Surrogate-model predictions

baddeleyite-type hafnium dioxide, iron on the hafnium site adjacent to beryllium on the hafnium site (Fe_Hf–Be_Hf) by estimated HSE06 -> binding energy of the complex (isolated defects minus complex) for Be_Hf (q = +1) + Fe_Hf (q = +1) -> (Be_Hf–Fe_Hf) (q = +2) 0.45 eV
wurtzite zinc(II) oxide, nickel at an interstitial site adjacent to zirconium on the zinc site (Ni_i–Zr_Zn) by ML-estimated HSE06 (remark: shallow levels aren't counted) -> trap level Et − Ev (+3/+2) 1.12 eV
monoclinic zirconium oxide, interstitial oxygen adjacent to aluminum on the zirconium site (O_i–Al_Zr) by ML-HSE06 (remark: shallow levels aren't counted) -> trap level Et − Ev (0/-1) 1.52 eV
2H-tungsten(IV) selenide, tungsten monovacancy adjacent to iodine on the selenium site (V_W–I_Se) by estimated HSE06 -> binding energy of the complex (isolated defects minus complex) for neutral pair from neutral constituents 2.09 eV
β-Si3N4 in P63/m, Y on Si's site next to interstitial Li by ML-estimated HSE06 -> binding energy of the complex (isolated defects minus complex) for Y_Si (q = -1) + Li_i (q = -1) -> (Y_Si–Li_i) (q = -2) 0.13 eV
α-quartz silicon dioxide, selenium diffusing interstitially, charge state 0 by estimated r2SCAN -> migration barrier 0.79 eV
cubic Y2O3 in Ia-3, Zn on Y's site next to a vacancy of O by estimated HSE06 (remark: shallow levels aren't counted) -> trap level Et − Ev (+2/+1) 0.64 eV
hexagonal lanthanum(III) oxide in P-3m1, #164, lutetium on the lanthanum site adjacent to chlorine on the oxygen site (Lu_La–Cl_O) by estimated HSE06 -> binding energy of the complex (isolated defects minus complex) for Fermi energy at the conduction band edge 0.38 eV
wurtzite gallium(III) nitride in P63mc, #186, gallium monovacancy adjacent to a gallium monovacancy (V_Ga–V_Ga) by estimated HSE06 -> binding energy of the complex (isolated defects minus complex) for V_Ga (q = -2) + V_Ga (q = -2) -> (V_Ga–V_Ga) (q = -4) -0.75 eV
bixbyite indium sesquioxide in Ia-3, #206, tungsten on the indium site adjacent to titanium on the indium site (W_In–Ti_In) by ML-predicted HSE06 -> binding energy of the complex (isolated defects minus complex) for Fermi energy at the conduction band edge -0.51 eV
magnesia (MgO) in Fm-3m, #225, iron at an interstitial site adjacent to titanium on the magnesium site (Fe_i–Ti_Mg) by ML-estimated HSE06 (remark: shallow levels aren't counted) -> trap level Et − Ev (+5/+4) 0.72 eV
anatase titania in I41/amd, #141, hafnium on the titanium site adjacent to aluminum on the titanium site (Hf_Ti–Al_Ti) by surrogate HSE06 (remark: shallow levels aren't counted) -> trap level Et − Ev (0/-1) 0.78 eV
cubic scandium(III) oxide in Ia-3, #206, tungsten on the scandium site adjacent to germanium on the scandium site (W_Sc–Ge_Sc) by ML-HSE06 (remark: shallow levels aren't counted) -> trap level Et − Ev (-3/-4) 5.67 eV
hafnium zirconate (HfZrO4) in Pc, #7, fluorine at an interstitial site adjacent to aluminum on the hafnium site (F_i–Al_Hf), chemically ordered alloy by estimated HSE06 -> binding energy of the complex (isolated defects minus complex) for neutral pair from neutral constituents 1.48 eV
CuAu-type GaInAs2, interstitial indium adjacent to lanthanum on the gallium site (In_i–La_Ga), chemically ordered alloy by estimated HSE06 -> binding energy of the complex (isolated defects minus complex) for neutral pair from neutral constituents 0.24 eV
zinc-blende gallium(III) arsenide, zirconium on the gallium site adjacent to phosphorus on the gallium site (Zr_Ga–P_Ga) by ML-predicted HSE06 -> binding energy of the complex (isolated defects minus complex) for P_Ga (q = +2) + Zr_Ga (q = +1) -> (P_Ga–Zr_Ga) (q = +3) -0.51 eV